# Machine-learning estimates for materials that may not exist (not first-principles results)

CoPt5ZnSe2 (I-4m2, No. 119) by ML-DFT-PBEsol -> estimated Eg 0.00 eV
InB2AlO6 (P21/m) by ML-DFT (r2SCAN) -> static dielectric constant 9.0
Y2GeP (Cmcm, No. 63), (111) surface by ML-r2SCAN+rVV10 -> surface energy γ 1.06 J/m²
Y6Ti3TeO18 (P1, No. 1), nitrogen incorporated on the oxygen sublattice by ML-r2SCAN with HSE06 band edges (remark: further charges may be stable) -> acceptor level (−/0) above Ev 1.99 eV